Estimates, from a fitted model

For each compound: ML-estimated work function Φ [eV]; ML-estimated Debye temperature Θ_D [K]; ML-estimated Young modulus [GPa]; ML-estimated highest Γ-point phonon frequency [THz]
Mg₅Si₃ | 4.19, 560, 110, 9.11
La0.14Sr0.86B6 [Pm-3m] | 2.84, 810, 270, 36.9
SnBi₂Se₄ | 5.35, 170, 51, 5.28
SrIr₆ [No. 221] | 3.72, 310, 330, 6.60
CuDy2O4 | 5.04, 380, 180, 17.3
K₅Ga₂TeI₉ | 4.55, 120, 15, 6.71
Pr₀.₇₅La₀.₂₅ | 3.05, 150, 39, 3.64
Ag₁₁Sb₅S₁₃ | 5.12, 140, 22, 10.1